Surrogate-model predictions

- beta-Ga2O3, Mg_Ga-Re_Ga complex: ML-HSE06 stabilization energy of the pair in Mg_Ga(-1) + Re_Ga(+1) → Mg_Ga–Re_Ga(0) 0.47 eV
- MgO (space group Fm-3m), nearest-neighbour pair of Ca substituting for Mg and a vacancy left by a missing O atom: ML-estimated HSE06 complex binding energy with E_F at mid-gap 0.13 eV
- HfO2 (space group Pca21), interstitial Na next to interstitial vanadium (V, which isn't a vacancy): ML-predicted HSE binding energy (positive if they attract) (Na_i(+1) + vanadium_i(0) → Na_i–vanadium_i(+1)) 0.16 eV
- anatase TiO2 (space group I41/amd), first-neighbour pair formed by a vacancy on the Ti sublattice and the Hf-on-Ti substitution: ML-predicted HSE06 binding energy of the neutral pair 0.15 eV
- α-Al2O3, Sr on Al's site next to interstitial H: estimated HSE06 binding energy for E_F pinned at the valence band's top 0.05 eV
- 4H-SiC, Al occupying one Si site immediately neighbouring one F atom in place of a host C atom: ML-estimated HSE06 (remark: shallow levels aren't counted) ε(+2/0) − E_V 1.56 eV
- diamond cubic Si (space group #227), vanadium interstitial defect adjacent to a Cr interstitial defect: surrogate HSE06 (remark: shallow levels aren't counted) transition level above valence band (+1/0) 1.06 eV
- low quartz (SiO2), complex of a single Li atom replacing Si and B at a site normally held by Si at nearest-neighbour separation: surrogate HSE06 (remark: shallow levels aren't counted) transition level for 0/-1 relative to the VBM 2.4 eV